Approximate values from a learned model for real and hypothetical materials (not simulated directly)

orthorhombic perovskite SrRuO3(100) contact to tetragonal PbTiO3(210) by ML-r2SCAN+rVV10 with HSE06 band edges (remark: this method failed a lab check) → n-type Schottky barrier 1.20 eV
Y-Zn-Al-Ta-O glass (cation ratio Y:Zn:Al:Ta = 61:20:10:9) by ML-r2SCAN (remark: a learned potential made the glass) → dielectric constant κ (static) 17.8
non-crystalline SiO₂-TiO₂ (molar ratio 88:12) by ML-HSE06 (remark: a learned potential made the glass) → estimated band gap including tail states 5.39 eV
BeSiAs2 (space group Pna2_1, #33), (110) slab by ML-r2SCAN+rVV10 → ionisation energy 5.25 eV
Ca2Y19Ta3PW2O48 (space group P2_1/c, #14) by ML-r2SCAN → electron band mass 9.3 m0
hexagonal BeO(10-10) on top of cubic RbCl(100) by ML-r2SCAN+rVV10 (remark: this method failed a lab check) → work of separation 0.43 J m⁻²
V3Tc on amorphous SiO2 by ML-r2SCAN (remark: a learned potential made the glass; this method failed a lab check) → WF_eff 3.99 eV
Ba2Ru2Ge2N (space group C2/m), (101) surface by ML-r2SCAN → electron work function 3.08 eV
Mn3BrF5 (space group Cmmm, #65) by ML-r2SCAN+U → electron band mass 0.47 m0
Ta2Se contact to ML PdSe2 by ML-r2SCAN+rVV10 → energy per unit area to separate the interface into unrelaxed slabs 0.37 J m⁻²
Zr4Cd2N (space group Fd-3m, #227) by ML-HSE06 → estimated band-gap energy 0.00 eV
ScGe (space group Amm2, #38) by ML-r2SCAN → intraband plasma frequency 3.87 eV
RbNa2GaO2 (space group I4mm, #107) by ML-r2SCAN → static dielectric constant κ 8.8
Pb2ZrTiO6 (space group R3m), Ga on Ti's site by ML-r2SCAN with HSE06 band edges (remark: further charges may be stable) → acceptor ionization energy (0/1-) 0.34 eV
MgTi4(NO4)6 (space group R-3, #148) by ML-r2SCAN → static dielectric constant κ 13.1
Cmcm ZrSi2(010) on P63mc BeO(11-20) by ML-r2SCAN+rVV10 with HSE06 band edges (remark: this method failed a lab check) → n-type Schottky barrier 4.35 eV
InAs/AlGaSb (18.75% Al) heterostructure on InP(001) by ML-HSE06+SOC (remark: this method failed a lab check) → VBM of InAs relative to Al0.1875Ga0.8125Sb -0.63 eV
Mn5Fe5CoNiGe4 (space group P3m1, #156), (11-20) slab by ML-r2SCAN → electron work function 4.46 eV
CsLi6TaO6 (space group R-3m, #166), (10-11) slab by ML-r2SCAN → ionisation energy 3.52 eV
Sc4Mg3Pd2 (space group P2/m) by ML-r2SCAN → B0 62 GPa
InP/InGaP (62.5% In) heterostructure on In0.875Al0.125As(001) by ML-HSE06+SOC (remark: this method failed a lab check) → VBM of InP relative to In0.625Ga0.375P -0.17 eV
CsIn3S5 (space group P2/m, #10) by ML-r2SCAN+rVV10 → electron band mass 0.31 m0
Al3As5O12 (space group I-43m, #217) by ML-HSE06 → estimated band-gap energy 5.31 eV
AlB2-type YSi2(10-10) contact to cubic CdSe(110) by ML-r2SCAN+rVV10 with HSE06 band edges (remark: this method failed a lab check) → n-type Schottky barrier -0.02 eV